# Output of a DFT surrogate for known or invented materials (not calculations)

When CrSr2N3 (01-1) (space group #2) (from the bulk band edges) is calculated with ML-r²SCAN, the ionization energy is 2.46 eV.
We ran ML-r²SCAN on Ge2NbO6 (001) (space group #15) (from the bulk band edges) and found that its ionization energy is 5.61 eV.
We ran ML-r²SCAN+U on the (101) surface of LaMoO4 (space group P4/nbm) (from the bulk band edges) and found that its ionization energy is 4.63 eV.
When Nb2ZnRbKO7 (120) (space group #26) (from the bulk band edges) is calculated with ML-r²SCAN, the ionization energy is 6.19 eV.